Estimates, from a fitted model

Columns: ML-estimated thermal conductivity κ [W/(m K)]; ML-estimated Debye temperature θ_D [K]; ML-estimated Young's modulus [GPa]; ML-estimated bulk modulus B [GPa]; ML-estimated enthalpy of formation [eV/atom]
GeMgP2: 21.5 400 90 71 -0.41
Ga2Cd6Sr3Sb8: 1.04 190 48 42 -0.45
Ca3Mo0.97W0.03O6: 2.72 497 160 120 -2.94
Tc3Ta2Ca5O16: 2.86 499 220 160 -2.81
TlFe3As2Se2: 2.54 204 60 48 -0.28
CdTi2O4 (C2/m, no. 12): 3.42 476 160 160 -2.75
As7.2Sb0.8S8.1: 1.02 180 20 13 -0.17
La3BO2F2: 10.7 335 110 90 -3.20
Ba(HS)2: 2.27 203 26 21 -1.14
Bi2Cs3I6F3: 0.258 117 19 15 -1.53
NbC0.9302O0.0388: 51 761 460 300 -0.75
Lu2C2O7: 3.63 406 140 120 -2.72
Br3Mg: 1.23 165 24 17 -1.44
NiO2Pt: 74 364 190 220 -0.89
Li5KTe3 (P42/mnm, no. 136): 2.41 245 37 24 -1.19
La2S2.5147Se0.0513: 1.90 272 80 80 -2.45